monoclinic SnS$_2$(11$\bar{2}$) surface (space group C2/m), from the bulk band edges by ML-r²SCAN+rVV10 → IP 6.73 eV
tetragonal LaCuTeF(102) surface (space group P4/nmm), from the bulk band edges by ML-r²SCAN → IP 3.47 eV
orthorhombic MgZnZrO$_4$(110) surface (space group Imma), from the bulk band edges by ML-HSE06 → IP 6.83 eV
orthorhombic ordered Cd$_{0.5}$Zn$_{0.5}$Sb$_{0.5}$As$_{0.5}$(320) surface (space group Pca2$_1$), from the bulk band edges by ML-HSE06 → IP 4.73 eV
Li2EuGeS4 (space group I-42m), (100) surface, from the bulk band edges by ML-r²SCAN → IP 4.84 eV
orthorhombic Cu$_4$WO$_5$(100) surface (space group Pma2), from the bulk band edges by ML-HSE06 → IP 5.68 eV
rhombohedral LiCuO$_2$(01$\bar{1}$5) surface (space group R$\bar{3}$m), from the bulk band edges by ML-r²SCAN → IP 6.23 eV
orthorhombic BaSrTiF$_6$(110) surface (space group Aea2), from the bulk band edges by ML-r²SCAN+rVV10 → IP 2.74 eV
cubic Ba$_2$ScNbO$_6$(110) surface (space group Fm$\bar{3}$m), from the bulk band edges by ML-HSE06 → IP 7.01 eV
orthorhombic MgSiO$_3$(001) surface (space group Fmmm), from the bulk band edges by ML-r²SCAN → IP 8.02 eV
monoclinic FeTh$_2$Se$_5$(001) surface (space group C2/c), from the bulk band edges by ML-r²SCAN → IP 4.99 eV
monoclinic ordered SrSe$_{0.75}$S$_{0.25}$(111) surface (space group P2/c), from the bulk band edges by ML-HSE06 → IP 5.08 eV
rhombohedral AgTbSe$_2$(21$\bar{3}$7) surface (space group R$\bar{3}$m), from the bulk band edges by ML-r²SCAN+rVV10 (remark: 4f levels left out) → IP 5.36 eV
CaTi2O4-type MgCr$_2$O$_4$(010) surface, from the bulk band edges by ML-HSE06 → IP 6.53 eV
monoclinic KHgSbS$_3$(001) surface (space group C2/c), from the bulk band edges by ML-HSE06 → IP 5.20 eV
monoclinic Sr$_2$P$_7$Cl(001) surface (space group P2$_1$/m), from the bulk band edges by ML-HSE06 → IP 5.11 eV